1. Cd2GeP4Sn (space group I-4), Li at the Cd position (LiCd), in the growth limit that most favours this defect: ML-r²SCAN with HSE06 band edges (remark: further charges may be stable) defect formation energy at mid-gap 0.43 eV
2. ordered MgTe0.5Se0.5 (space group R3m), Bi at the Te position (BiTe): an ML model of the study of a defect (r²SCAN+rVV10, against HSE06's band edges) (remark: further charges may be stable) E_f(defect) at E_F = (E_V + E_C)/2 for the most favorable chemical potentials 1.36 eV
3. BaCuScSeTe2 (space group Cmcm), Bi at the Se position (BiSe), in the growth limit that most favours this defect: ML-r²SCAN+rVV10 with HSE06 band edges (remark: further charges may be stable) defect formation energy at mid-gap 1.35 eV
4. BaY2O4 (barium yttrium oxide) (space group Fd-3m), O vacancy (VO), in the growth limit that most favours this defect: ML-r²SCAN with HSE06 band edges (remark: further charges may be stable) defect formation energy at mid-gap -0.56 eV